Estimated by a model fitted to DFT

1. rhombohedral GeTe (11-20) grown on Ba3SiO5 (112): estimated r2SCAN+rVV10 work of interfacial separation 0.43 J/m²
2. Pt (111) grown on CuAu (001): estimated r2SCAN+rVV10 work of interfacial separation 4.35 J/m²
3. TaO2 (100) grown on Ta3N5 (110): estimated r2SCAN+rVV10 (remark: this method failed a lab check: work of separation) work of interfacial separation 1.56 J/m²
4. Sb2Te (0001) grown on AlP (110): estimated r2SCAN+rVV10 (remark: this method failed a lab check: work of separation) work of interfacial separation 0.41 J/m²